Machine-learning estimates for possibly hypothetical materials (not simulated directly).

formula & space group & case & functional & remark & result \\
\hline
K2AgZnAsSe & P-3m1 & (11-28) surface & ML-r2SCAN+rVV10 & - & ionization potential 3.55 eV \\
orthorhombic VB(010) on tetragonal MnAl(001) & - & - & ML-r2SCAN+rVV10 & this method failed a lab check & work of separation 4.66 J/m² \\
Pd(001) on HfSiO4(100) (zircon structure) & - & - & ML-r2SCAN+rVV10 & this method failed a lab check & work of separation 1.08 J/m² \\
interface between Na(110) and LiTaO$_3$(11$\bar{2}$0) (lithium niobate type) & - & - & ML-r2SCAN+rVV10 with HSE06 band edges & - & electron barrier 0.43 eV \\
amorphous In61Ag30Al9 oxide & - & - & ML-DFT (r2SCAN) & a learned potential made the glass & static dielectric constant 16.0 \\
rhombohedral CaO$_6$Y$_2$Zr & No. 146 & Nb$_{\mathrm{Zr}}$ defect & ML-hybrid DFT (HSE06) & further charges may be stable & transition level above valence band (+1/0) 4.38 eV \\
orthorhombic Ba$_2$Ge$_3$Se$_{12}$Sn$_2$Sr$_2$ & No. 40 & - & ML-r2SCAN+rVV10 & - & shear modulus 17.4 GPa \\
amorphous Al$_{0.49}$Si$_{0.27}$Hf$_{0.24}$O$_x$ & - & - & ML-r2SCAN+rVV10 & a learned potential made the glass & Young's modulus 120 GPa \\
amorphous La79Hf12Zr9 oxide & - & - & ML-r2SCAN+rVV10 & a learned potential made the glass & density 6.54 g/cm³ \\
InP$_{0.4375}$As$_{0.5625}$–GaSb$_{0.125}$As$_{0.875}$ heterointerface on InP(001) & - & - & ML-HSE06+SOC & this method failed a lab check & electron barrier from the first layer into the second 0.14 eV \\
monoclinic BaO$_5$TeZn & No. 15 & - & ML-r2SCANh & - & static permittivity 11.3 \\
tetragonal WSi$_2$(110)/rhombohedral Al$_6$Ge$_5$(10$\bar{1}$1) interface & - & - & ML-r2SCAN+rVV10 with HSE06 band edges & this method failed a lab check & electron barrier 0.59 eV \\